Machine-learning estimates, not calculations

Q: What does surrogate r²SCAN+rVV10 give for Sn-terminated CaSnO$_3$(010) covered by Cu(111) (remark: this method failed a lab check: a work of adhesion's change between two substrates)?
A: The W$_{sep}$ is 1.6 J/m².

Q: What does surrogate r²SCAN+rVV10 give for the orthorhombic RuB$_2$(001)/cubic Li$_3$Sb(100) interface (remark: this method failed a lab check: work of separation)?
A: The W$_{sep}$ is 2.36 J/m².

Q: What does surrogate r²SCAN+rVV10 give for the rhombohedral Bi$_2$Te$_3$(0001)/rhombohedral NaTmS$_2$(10-14) interface?
A: The W$_{sep}$ is 0.29 J/m².

Task: estimate the surrogate r²SCAN+rVV10 result for Pm-3m MgAg(111) on P6/mmm LaZn5(0001).
Answer: W$_{sep}$ 2.35 J/m²

Q: What does surrogate r²SCAN+rVV10 give for the cubic RhSi(110)/rock-salt NdTe(100) interface?
A: The W$_{sep}$ is 1.72 J/m².

Q: What does surrogate r²SCAN+rVV10 give for the chalcopyrite CuInTe$_2$(001)/tetragonal Cs$_2$HgO$_2$(001) interface?
A: The W$_{sep}$ is 0.37 J/m².

Q: What does surrogate r²SCAN+rVV10 give for I4/mcm RbN3(001) on Fm-3m CoO(100)?
A: The W$_{sep}$ is 0.6 J/m².

Q: What does surrogate r²SCAN+rVV10 give for the cubic SrPd$_2$(100)/MAX-phase Zr$_2$InN(0001) interface?
A: The W$_{sep}$ is 3.27 J/m².